These calculated values have been blurred a little, so none is exact.

Result for the complex formed by a hafnium substitutional on lanthanum and a zirconium substitutional on lanthanum in hexagonal La2O3 (P-3m1), approximate DFT-HSE06 level, binding energy (positive if they attract) (Fermi level at the host's own trapped hole's level): 0.3 eV.
The approximate DFT-HSE06 prediction for the energy relative to the main interface site (in place of Ga, in the interior of In0.25Ga0.75As) of the Be-for-Ga or Be-for-In substitution at the heterointerface of In0.25Ga0.75As on (001)-oriented GaAs (1.56×10¹⁴ per cm²) is 0.01 eV.
For a system consisting of a film of VSi2 on Si(110), with S segregation (remark: this method failed its lab check), the approximate r2SCAN with HSE06 band edges hole barrier is about 0.6 eV.
As for the complex formed by an yttrium substitutional on aluminum and a zirconium substitutional on aluminum in alpha-Al2O3 (R-3c), the binding energy (positive if they attract) (Y_Al(0) + Zr_Al(-1) → Y_Al–Zr_Al(-1)) with approximate DFT-r2SCAN comes out at 1.11 eV.
Question: For an interfacial Si impurity occupying the Al, Ga or In site in the In0.5Al0.5As-on-In0.5Ga0.5As(001) heterostructure (1.44×10¹⁴ per cm²), what is the segregation energy (from the interior of In0.5Al0.5As) in approximate DFT-r2SCAN? Answer: -0.2 eV.
In the case of the complex formed by a boron substitutional on silicon and a fluorine interstitial in 4H-SiC (P63mc) (remark: B_Si–F_i can rearrange into a lower defect), the binding energy (positive if they attract) (B_Si(-1) + F_i(+1) → B_Si–F_i(0)) from approximate DFT-HSE06 is 2.1 eV.
We report the approximate DFT-r2SCAN migration barrier (within the (0 0 1) plane) for Ga_i diffusion in WS2 (P63/mmc, bulk 2H, 1+ charge state) (remark: r2SCAN's barrier changed by -0.15 eV from the smaller supercell to the larger, so it may not be converged in the cell's size) as 1.29 eV.
Applied to P2/c ScTaO4(110) on F-43m CdSe(110), approximate r2SCAN+rVV10 with HSE06 band edges gives the valence offset (film less substrate) as about -2.52 eV.
Applied to Be in place of Ge or Si at the interface of Si0.5Ge0.5 on Ge(001) (1.55×10¹⁴ per cm²) (remark: the alloy is an ordered stand-in), approximate DFT-r2SCAN gives the segregation energy (from the interior of Ge) as 0.05 eV.
For a WSeTe/PdSe2 heterobilayer, the electron barrier from the lower sheet into the upper at the approximate r2SCAN+rVV10 with HSE06 band edges level of theory is about 0.5 eV.
Property: transition level below conduction band (+3/+2); system: the complex formed by a phosphorus substitutional on silicon and an oxygen vacancy in α-quartz SiO2 (remark: P_Si–v_O(+3) may not be converged; the host may rearrange around P_Si–v_O(+2)); approximate DFT-HSE06 value: 6.4 eV.
As for Ge_i diffusion in ZrSiO4 (I41/amd, zircon-type, 4+ charge state) (remark: r2SCAN's barrier changed by +0.51 eV from the smaller supercell to the larger, so it may not be converged in the cell's size), the upper bound on the migration barrier (in all three dimensions) with approximate DFT-r2SCAN comes out at 1.84 eV.
Here the transition level below conduction band (-1/-4) for Zr on Hf's site next to a vacancy of Hf in monoclinic HfO2 (P21/c) (remark: the host may rearrange around Zr_Hf–v_Hf(-1); Zr_Hf–v_Hf(-4) may not be converged) is given by approximate DFT-HSE06 as 3.61 eV.
The entry for vacancy-mediated vanadium diffusion on the rhodium sublattice in Rh (Fm-3m, fcc) records the approximate DFT-r2SCAN activation energy of diffusion as 3.73 eV.
Note on the complex formed by a calcium vacancy and interstitial fluorine in cubic CaF2 (remark: the host may rearrange around v_Ca–F_i(+2); the host may rearrange around v_Ca–F_i(+1)): transition level below conduction band (+2/+1) with approximate DFT-HSE06 is about 8.99 eV.
Evaluating the migration barrier (in all three dimensions) for vacancy-mediated nitrogen diffusion on the carbon sublattice in C (Fd-3m, diamond-cubic, neutral charge state, unpaired electrons: 1) with approximate DFT-r2SCAN gives 5.31 eV.
For the transition level above valence band (+5/+3) of Hf on La's site next to N on O's site in hexagonal La2O3 (P-3m1) (remark: Hf_La–N_O(+5) may not be converged), approximate DFT-r2SCAN yields 0.49 eV.
